Properties predicted by machine learning for materials that may not exist (not first-principles results):

We ran ML-RPBE on the (100) surface of BiIr5 in I4mm and found that its O adsorption energy (RPBE) is 0.9 eV.